# Predictions of a model fitted to DFT for real and hypothetical materials (not calculations)

According to ML-r2SCAN with HSE06 band edges, Y on Ba's site in Ba2Sn in Pnma (remark: further charges may be stable) has a (1+/0) charge transition level above the VBM of 0.31 eV. According to ML-PBE0, K3O3PSe in P21/m has a high-frequency relative permittivity of 2.52. According to ML-GGA-PBEsol, Zn2Ge2Mo3N8 in P63/mmc has an estimated band-gap energy of 0.10 eV. According to ML-HSE, LaO6TaTe in P-1 has a static ε_r of 17.5.